formula	space group	system	theory	remark	result
Ba2MgAs2	Cmc21	interstitial Ba	ML-HSE06 hybrid DFT	further charges may be stable	transition level above valence band (+1/0) 1.49 eV
HfK2S8V2	P-3, #147	-	ML-r2SCAN meta-GGA	-	predicted band gap 1.46 eV
As3Ca3Mn2O12	I-4, #82	-	ML-r2SCAN+U	-	hole mass 18.9 m_e
GaPd6Sc5	Immm, #71	-	ML-r2SCAN meta-GGA	-	plasma frequency 4.48 eV
tetragonal zirconia-structured ZrO2(101)–Al(001) interface	-	-	ML-r2SCAN+rVV10	this method failed a lab check	work of separation 1.06 J/m²
Ga5Ru4Y	P4/mmm, #123	-	ML-r2SCAN meta-GGA	-	bulk modulus 161 GPa
CoSnZr4	P4/mcc, #124	-	ML-r2SCAN meta-GGA	-	plasma frequency 2.45 eV
Co2Pd3Pb	P4/nmm	(001) surface	ML-RPBE	-	adsorption energy of H by RPBE 0.07 eV
AgAuO2	P21/c, #14	Br(O)	ML-r2SCAN with HSE06 band edges	further charges may be stable	transition level above valence band (0/-1) 1.52 eV
C14H14O5	P-1	-	ML-r2SCAN and r2SCAN+rVV10	-	static dielectric constant 3.97
Na2(OH)I	Pnma	interstitial I	ML-r2SCAN with HSE06 band edges	further charges may be stable	transition level above valence band (+1/0) 1.64 eV
InGaAs (In fraction 0.125)–HgZnSe (Hg fraction 0.0625) heterointerface, pseudomorphic on Zn0.1875Mg0.8125S(110)	-	-	ML-HSE06+SOC	this method failed a lab check	electron barrier from the first layer into the second 0.05 eV
monolayer Bi2Se3 on RuAl(110)	-	-	ML-r2SCAN+rVV10	-	unrelaxed work of separation 3.25 J/m²
AlGaN2(0001)–BaSi interface	-	-	ML-r2SCAN with HSE06 band edges	this method failed a lab check	electron barrier 0.66 eV
BaBiO6Sb	P-31c, #163	F(O)	ML-r2SCAN with HSE06 band edges	further charges may be stable	transition level above valence band (+1/0) 2.62 eV
RbK2GdF6	C2/m	-	ML-r2SCAN meta-GGA	-	electronic permittivity 1.94
BiLi7O6	R3, #146	Li(O)	ML-HSE06 hybrid DFT	further charges may be stable	transition level above valence band (+1/0) 2.81 eV
Ag3Cr6GaHg8Mg4Zn2	P1, #1	-	ML-r2SCAN meta-GGA	-	bulk modulus 71 GPa
BF4Rb	Pnma, #62	Co(B), growth conditions giving the lowest defect formation energy	ML-r2SCAN with HSE06 band edges	further charges may be stable	formation energy with Fermi level in mid gap 0.49 eV
Lu6O12Te	R-3, #148	-	ML-DFT-LDA	-	shear modulus 80 GPa
AuBa4Rh2VZn7	P4/mmm, #123	-	ML-r2SCAN meta-GGA	-	shear modulus 19.2 GPa
B2MoO6Rh	P2/m, #10	-	ML-r2SCAN+U	-	predicted band gap 1.70 eV
AgCdInS3	Cm	(111) surface	ML-r2SCAN+rVV10	-	ionization energy 5.90 eV
In2Mg2S2Se3	P-3m1, #164	-	ML-r2SCAN+rVV10	-	hole mass 1.88 m_e